{"formula": "glassy Al0.96Ge0.04O1.05N0.314", "xc": "ML-r2SCAN+rVV10", "remark": "a learned potential made the glass", "density ρ [g cm⁻³]": 3.23}